## CaBa4P3 in No. 62, (1 0 0) slab
an ML model of the study of adsorption in HSE06+D4 (starting from r2SCAN's structures) results
adsorption energy of O by HSE06+D4: -2.18 eV

## Y4Rh2Ga in No. 166, (0001) slab
ML-RPBE results
adsorption energy of CO by RPBE: -1.51 eV

## Ti4Sn2N in I4/mmm, (103) surface
an ML model of the study of adsorption in HSE06 (starting from r2SCAN's structures) results
adsorption energy of H by HSE06: -0.98 eV

## Zr3Ti3N5O in No. 79, (1 3 0) slab
ML-RPBE results
adsorption energy of CO by RPBE: -0.89 eV

## TiPtOs in No. 63, (1 3 1) slab
ML-DFT (r2SCAN) results
adsorption energy of CO by r2SCAN: -2.34 eV

## Y3Ni3C in Fd-3m, (111) surface
ML-DFT (r2SCAN) results
adsorption energy of H by r2SCAN: -1.11 eV

## Sc3Si2 in P4/mbm, (201) surface
ML-RPBE results
adsorption energy of N by RPBE: -2.30 eV

## K4Au3Cu in P4/mmm, (112) surface
ML-RPBE results
adsorption energy of O by RPBE: 0.23 eV

## Mg2VO3 in No. 164, (01-13) slab
an ML model of the study of adsorption in HSE06+D4 (starting from r2SCAN's structures) results
adsorption energy of H by HSE06+D4: -0.35 eV

## V6MnRu in No. 38, (1 2 4) slab
an ML model of the study of adsorption in HSE06+D4 (starting from r2SCAN's structures) results
adsorption energy of CO by HSE06+D4: -3.01 eV

## Hf3NiSn3 in No. 12, (0 0 1) slab
ML-RPBE results
adsorption energy of N by RPBE: -1.51 eV

## Cr2TiN2 in C2/m, (130) surface
an ML model of the study of adsorption in HSE06 (starting from r2SCAN's structures) results
adsorption energy of H by HSE06: -0.55 eV

## Y7Ir5 in C2/m, (10-1) surface
ML-BEEF-vdW, on RPBE's structures results
adsorption energy of S by BEEF-vdW: -2.96 eV

## CaZr2C3 in Pnma, (010) surface
ML-DFT (r2SCAN) results
adsorption energy of CO by r2SCAN: -2.17 eV

## CuCo3Sn6S6 in No. 148, (11-20) slab
ML-BEEF-vdW, on RPBE's structures results
adsorption energy of O by BEEF-vdW: 0.52 eV

## Ta2CrB2 in No. 127, (2 1 1) slab
an ML model of the study of adsorption in HSE06 (starting from r2SCAN's structures) results
adsorption energy of O by HSE06: -2.45 eV